Compound, Space group, Functional, Electron effective mass [m_e]
K2CuBr2Cl2, Fmmm, ML-r2SCAN+U+rVV10, 4.5
InSnF7, Pmm2, ML-r2SCAN meta-GGA, 0.51
YNiO3, P-1, ML-r2SCAN+U, 2.46
ZrMgIrAl, F-43m, ML-r2SCAN meta-GGA, 1.06